A fitted model's guesses for possibly hypothetical materials:

Compound; Space group; Case; Functional; Result
GaMg7Sn2; I4/mmm; -; ML-DFT (r2SCAN); binding energy per atom relative to free atoms (SOC included) 2.23 eV/atom
wurtz-stannite Cu2MgS4Si; -; interstitial Na atom (Na_i); ML-r2SCAN, against HSE06's band edges; trap depth of the deepest defect level, relative to the nearest band edge 0.59 eV
ScTi2Al6; P6/mmm; -; ML-DFT (r2SCAN); lightness in the CIE L*a*b* color space 75.8
BiO6PtTa; P42nm; -; ML-r2SCAN+SOC; spin-splitting coefficient αCB 0.2694 eV Å
Ba2Ge3Pt4Sb; P-4m2; -; ML-DFT (r2SCAN); D(EF) with spin-orbit interaction 0.490 per eV per atom
Fe4Nb2O9; P3m1; -; ML-r2SCAN+U; μ0M 0.003 T
BaCa2Hf2O7; Imm2; -; ML-r2SCAN shifted to the HSE06 gap; linear absorption coefficient (direct transitions, 589 nm) 0.0 per μm
CrNiRh2; I-4m2; -; ML-DFT (r2SCAN); μ0M 0.036 T